To the reader: each result here is what a machine-learned model estimates the named functional would give, not a calculation or measurement. Some random noise has been added.

With surrogate r2SCAN, the dopant segregation energy for the F_i defect placed at the Zr5Si3-on-Ge(110) interface (remark: an idealized interface) is about -2.45 eV.
In surrogate HSE06, the complex binding energy (neutral defects, isolated defects minus complex) associated with the tungsten interstitial complexed with a platinum dopant on a tin site (W_{i}–Pt_{Sn}) in tetragonal tin monoxide is 3.4 eV.
For Ta on Si's site next to interstitial Zn in diamond cubic Si (Fd-3m), we find the surrogate HSE06 E_bind (neutral pair from neutral constituents, positive = bound) to be 1.3 eV.
Result for Cr on Ga's site next to N on Sb's site in zinc-blende GaSb (F-43m), surrogate HSE06 level, pair binding energy for neutral pair from neutral constituents (energy cost of separating the pair): about 0.7 eV.
If surrogate HSE06 is used for a sulfur atom occupying an oxygen lattice site neighboring an iron interstitial (S$_\text{O}$–Fe$_\text{i}$) in alpha-Al$_2$O$_3$ (R$\bar{3}$c), the resulting pair binding energy for neutral defects (energy released on pairing) is -0.27 eV.
Here the film-substrate work of separation (including relaxation, with the impurity remaining on the surface where it is more stable) for W(110) on Ta2B(101) with H impurities at 1.0e15 cm⁻² trapped beneath the film (remark: this method has passed no lab check, and failed one on pairs that react) is given by surrogate r2SCAN+rVV10 as 3.9 J m⁻².
In the case of the Li interstitial at the Nb3Ge/Si(100) interface (remark: an idealized interface), the segregation energy (minimum dopant energy over interface sites minus its energy within the semiconductor) from surrogate r2SCAN is -0.5 eV.
If you need the interfacial dopant segregation energy for an interstitial Mn atom at the interface of Si(100) with an overlayer of Re (remark: an idealized interface), surrogate r2SCAN gives -2.7 eV.
In this work, the relaxed interfacial work of separation for C-ended WC(0001) coated with Cu(001), with H at 4.9 atoms per nm² at the boundary (remark: not checked against measurements) at the surrogate r2SCAN level is 2.9 J m⁻².
The short answer is that the surrogate HSE06 complex binding energy (energy released on pairing) for neutral pair from neutral constituents for a nearest-neighbor P_O–La_Ge pair in rutile germania is about 2.1 eV.
When the Pd_i defect at the IrGe/SiGe(110) interface (remark: an idealized interface) is treated with surrogate r2SCAN, the minimum segregation energy (interface minus semiconductor interior, at the most favourable site) is about -1.67 eV.
According to surrogate HSE06, the interstitial trapping energy for one Cr atom in an interstitial position added to a vacancy with three S on neighbouring lattice sites in α-germanium (remark: all defects neutral) equals 2.0 eV.
Here the cluster binding energy (isolated neutral vacancy and dopants minus the neutral cluster) for a vacancy decorated with two N and one In on adjacent substitutional sites in silicon-I is given by surrogate HSE06 as 6.44 eV.
For Ba on Si's site next to Hf on Si's site in zinc-blende SiGe (F-43m, an ordered alloy), the surrogate HSE06 pair binding energy (> 0 is attractive) for neutral pair from neutral constituents is about 1.33 eV.
